Estimates from a network trained on simulations for possibly hypothetical materials.

[ML-r2SCAN+rVV10] HgCl2 (mercury(II) chloride) in #15, (111) face, from the bulk band edges: ionization potential (IP) = 7.7 eV
[ML-DFT-r2SCAN] amorphous Fe71B18W11 (remark: a learned potential made the glass; the modulus is about 15% above a fully relaxed glass's): E-modulus = 178 GPa
[ML-DFT-r2SCAN] F3 N1 Zn3 in #221: total (electronic + ionic) dielectric constant = 16
[ML-DFT-r2SCAN] Cu1 S3 Sc1 Sr1 in #160, (10-11) face, from the bulk band edges: ionization potential (IP) = 5.1 eV